Machine-learning estimates, not calculations

[ML-HSE06 hybrid DFT] α-Al2O3 (R-3c), defect pair of an In substitutional on Al and a Ti substitutional on Al: association energy (positive = bound) for neutral pair from neutral constituents = 0.06 eV
[ML-HSE06 hybrid DFT] m-HfO2, defect pair of a N substitutional on O and a Sn substitutional on Hf: association energy (positive = bound) for N_O′ + Sn_Hf^{×} -> (N_O–Sn_Hf)′ = 0.3 eV
[ML-estimated HSE06 hybrid DFT] monoclinic ZrO2 (P21/c), defect pair of a Cl substitutional on O and an In substitutional on Zr (remark: shallow levels aren't counted): (2-/-) CTL above the VBM = 4.99 eV
[ML-estimated HSE06 hybrid DFT] ZB GaAs, defect pair of a Ge substitutional on Ga and an interstitial Li atom: association energy (positive = bound) for Ge_Ga^{•} + Li_i^{•} -> (Ge_Ga–Li_i)^{••} = -0.36 eV
[estimated HSE06 hybrid DFT] wurtzite GaN (P63mc), Y on Ga's site next to a vacancy of Ga: association energy (positive = bound) for Fermi energy at the conduction band edge = 0.57 eV
[ML-predicted HSE06 hybrid DFT] HfSiO4 (I41/amd), defect pair of a Ga substitutional on Si and a Mn substitutional on Si (remark: shallow levels aren't counted): (2-/-) CTL above the VBM = 3.4 eV
[ML-predicted HSE06 hybrid DFT] wurtzite AlN, defect pair of a Zn substitutional on Al and an interstitial C atom: association energy (positive = bound) for Zn_Al′ + C_i′′ -> (Zn_Al–C_i)′′′ = -0.72 eV
[ML-HSE06 hybrid DFT] diamond-cubic Ge (Fd-3m), interstitial C next to interstitial N: association energy (positive = bound) for C_i^{×} + N_i^{×} -> (C_i–N_i)^{×} = 2.52 eV